Surrogate-model predictions

hexagonal BaAg5(11-21)/tetragonal MoO2(101) | estimated r2SCAN+rVV10 | work of separation per unit area: 1.5 J m⁻²
cubic TmAu(110)/hexagonal HfB2(10-11) | estimated r2SCAN+rVV10 | work of separation per unit area: 2.8 J m⁻²
cubic YPd3(111)/TaN(10-10) [P-6m2] | estimated r2SCAN+rVV10 | work of separation per unit area: 2.2 J m⁻²
hexagonal CoSn(20-21)/trigonal Ti3O(10-10) | estimated r2SCAN+rVV10 | work of separation per unit area: 3.1 J m⁻²
P6/mmm YbSi2(10-11) on P63/mmc Ti2AlC(0001) | estimated r2SCAN+rVV10 | work of separation per unit area: 3.5 J m⁻²
cubic YMg(110)/HfO2(010) [Pbca] | estimated r2SCAN+rVV10 (remark: this method failed a lab check: work of separation) | work of separation per unit area: 2.3 J m⁻²
Pnnm PtGe2(110) on P42/nmc HfO2(100) | estimated r2SCAN+rVV10 (remark: this method failed a lab check: work of separation) | work of separation per unit area: 0.8 J m⁻²
Ti(0001) on a MgGa2O4(001) substrate | estimated r2SCAN+rVV10 (remark: this method failed a lab check: a work of adhesion's change between two substrates) | interface separation energy: 2.6 J m⁻²
Fm-3m Au(111) on Pm-3m ScF3(110) | estimated r2SCAN+rVV10 (remark: this method failed a lab check: work of separation) | work of separation per unit area: 0.3 J m⁻²
Pm-3n Mo3Si(110) on F-43m TiNiSn(110) | estimated r2SCAN+rVV10 (remark: this method failed a lab check: work of separation) | work of separation per unit area: 3.7 J m⁻²
cubic Ni3Si(100)/tetragonal Fe2B(101) | estimated r2SCAN+rVV10 | work of separation per unit area: 4.7 J m⁻²
Pnma BaBr2(100) on R3m InSe(0001) | estimated r2SCAN+rVV10 | work of separation per unit area: 0.2 J m⁻²